Compound & Symmetry & Case & Theory & Remark & E_vac − E_VBM [eV] \\
\hline
Fr5GeP3 & Pnma, No. 62 & (100)-oriented surface, from the bulk band edges & ML-HSE06 & - & 2.12 \\
barium metavanadate & Pbam, No. 55 & (100)-oriented surface, from the bulk band edges & ML-HSE06 & - & 8.42 \\
CePt7O16 & P213, No. 198 & (100)-oriented surface, from the bulk band edges & ML-HSE06 & - & 7.50 \\
GaInP2 & P-4m2 & (112) surface, from the bulk band edges & ML-r²SCAN & - & 5.36 \\
Fr2P3 & Fmmm & (110) surface, from the bulk band edges & ML-HSE06 & - & 2.90 \\
NdZnSbO & P4/nmm & (100) surface, from the bulk band edges & ML-r²SCAN & 4f levels left out & 3.49 \\
CaSnBi4S8 & C2, No. 5 & (001)-oriented surface, from the bulk band edges & ML-HSE06 & - & 5.22 \\
Ba2LaAlS5 & Cmc21, No. 36 & (201)-oriented surface, from the bulk band edges & ML-r2SCAN+rVV10 & - & 5.30 \\
RaSb2O3(PO4)2 & R-3m, No. 166 & (10-17)-oriented surface, from the bulk band edges & ML-r²SCAN & - & 8.02 \\
AlWO4 & P21/c, No. 14 & (11-1)-oriented surface, from the bulk band edges & ML-r²SCAN & - & 6.26 \\
Ag2Sr2SeO6 & C2/m, No. 12 & (010)-oriented surface, from the bulk band edges & ML-HSE06 & - & 4.64 \\
SrGa2O(LaO3)2 & R32, No. 155 & (10-14)-oriented surface, from the bulk band edges & ML-HSE06 & - & 6.47 \\
BaF2 & P42/mnm & (101) surface, from the bulk band edges & ML-r²SCAN & - & 7.42 \\
CrFeAg2F12 & Pnma, No. 62 & (201)-oriented surface, from the bulk band edges & ML-r2SCAN+U & - & 8.56 \\
lead sulfide & Pnma, No. 62 & (211)-oriented surface, from the bulk band edges & ML-HSE06 & - & 5.07 \\
BaSr3Si2O8 & P-1, No. 2 & (001)-oriented surface, from the bulk band edges & ML-HSE06 & - & 5.10 \\
Cs2AgVS4 & Fddd, No. 70 & (010)-oriented surface, from the bulk band edges & ML-HSE06 & - & 5.41 \\
RbBF4 & Pnma & (101) surface, from the bulk band edges & ML-r²SCAN & - & 9.04 \\
MgAgPSe3S4 & P3m1, No. 156 & (01-13)-oriented surface, from the bulk band edges & ML-r2SCAN+rVV10 & - & 5.64 \\
Cs2NaAs & Cmcm & (130) surface, from the bulk band edges & ML-HSE06 & - & 2.14 \\
indium phosphide & F-43m, No. 216 & (100)-oriented surface, from the bulk band edges & ML-HSE06 & - & 5.13 \\
Sr4Ni2O7 & Cmce & (201) surface, from the bulk band edges & ML-HSE06 & - & 4.81 \\
Ba3(BTe3)As & P21/c, No. 14 & (001)-oriented surface, from the bulk band edges & ML-HSE06 & - & 4.33 \\
Lu2Cu4O5 & P21/m & (001) surface, from the bulk band edges & ML-HSE06 & - & 5.67 \\